However they are worded, all statements below give machine-learned estimates of the named method's results, not calculations or measurements. Some random noise has been added.

In the case of a substitutional Bi atom at an interface site in the NiGe (MnP type)/SiGe(110) stack (remark: an idealized interface), the interfacial dopant segregation energy from surrogate DFT-r2SCAN is about -2.1 eV.
Applied to PdIn on Ge(001) with the Fe_i defect at the interface (remark: an idealized interface), surrogate DFT-r2SCAN gives the segregation energy (energy change on moving the dopant from inside the semiconductor to its most stable interface site) as -1.90 eV.
The surrogate DFT-r2SCAN segregation energy (final minus initial energy as the dopant leaves the semiconductor interior for the best interface site) for the Bi_Si substitutional defect located at the Si(001)/amorphous Al0.6Ti0.4O1.7 boundary (remark: an idealized interface; a learned potential made the glass) is -0.77 eV.
Using surrogate DFT-r2SCAN, we find that the segregation energy (final minus initial energy as the dopant leaves the semiconductor interior for the best interface site) for an interstitial Hf atom in the interfacial region of CaAl2/Si(001) (remark: an idealized interface) is about -2.9 eV.
Q: What is the surrogate DFT-r2SCAN bulk-to-interface transfer energy (dopant energy at the best interface site minus that in the semiconductor) for an extra Mo atom between lattice sites placed at the VGe2-on-Si(111) interface (remark: an idealized interface)? A: -2.5 eV.
For the Hf interstitial at the junction of Nb3Sn and Si(110) (remark: an idealized interface), the segregation energy (best interface site versus semiconductor bulk, negative values favour pile-up) at the surrogate DFT-r2SCAN level of theory is -3.2 eV.
Note that the surrogate DFT-r2SCAN interface segregation energy for the TaCr2/Si(111) heterointerface hosting substitutional As (remark: an idealized interface) is -0.7 eV.
For reference, the surrogate DFT-r2SCAN bulk-to-interface segregation energy for the H_i defect in the interfacial region of Ti5Ge3/Ge(001) (remark: an idealized interface) is -1.2 eV.
Here the best-site segregation energy (interface minus semiconductor interior) for one vanadium atom in an interstitial position at the interface of Si(110) with an overlayer of Zn (remark: an idealized interface) is given by surrogate DFT-r2SCAN as -1.5 eV.
The surrogate DFT-r2SCAN data give the segregation energy (energy change on moving the dopant from inside the semiconductor to its most stable interface site) for Be substituting for Ge at the buried interface of Pt3Sn-covered Ge(001) (remark: an idealized interface) as -0.5 eV.
Surrogate DFT-r2SCAN predicts the segregation energy (negative when the best interface site is more stable than a site inside the semiconductor) for an interstitial Na atom at an interface site in the RhO2/SiGe(001) stack (remark: an idealized interface) to be -3.7 eV.
In the case of the NbB2 (AlB2 type)/Si(110) heterointerface hosting substitutional N on the Si site (remark: an idealized interface), the minimum segregation energy (interface minus semiconductor interior, at the most favourable site) from surrogate DFT-r2SCAN is -2.21 eV.
This section concerns an interface between Zn and Si(001) containing Sb at a site normally held by Si (remark: an idealized interface), whose bulk-to-interface segregation energy in surrogate DFT-r2SCAN is -1.3 eV.
The energy of segregation (dopant at the optimal interface site minus dopant in the semiconductor) that surrogate DFT-r2SCAN assigns to B at a site normally held by Si in the interfacial region of Zr2Si/Si(111) (remark: an idealized interface) is -0.5 eV.
According to surrogate DFT-r2SCAN, the segregation energy for an extra Au atom between lattice sites at the boundary between Si(111) and a film of HfGe (FeB type) (remark: an idealized interface) equals about -2.27 eV.
The surrogate DFT-r2SCAN result for the segregation energy (dopant energy at the best interface site minus that inside the semiconductor) of Bi at a site normally held by Si at the junction of Pt2Ge (Fe2P type) and Si(111) (remark: an idealized interface) is -1.4 eV.
Using surrogate DFT-r2SCAN, we find that the segregation energy (dopant energy at the best interface site minus that inside the semiconductor) for As on a host lattice site at the junction of WNi4 and Si(110) (remark: an idealized interface) is -0.8 eV.
